Learned estimates of DFT results for known or invented materials (not first-principles results):

[ML-HSE06 + spin-orbit coupling] GaAs0.875Sb0.125/InAs heterojunction, coherently strained to (110)-oriented In0.625Al0.375As (remark: this method failed a lab check): hole barrier from the first layer into the second = 0.1 eV
[ML-HSE06 + spin-orbit coupling] Al0.25Ga0.75As/Hg0.25Cd0.75S heterojunction, coherently strained to (110)-oriented Al0.375Ga0.625As (remark: this method failed a lab check): hole barrier from the first layer into the second = 0.9 eV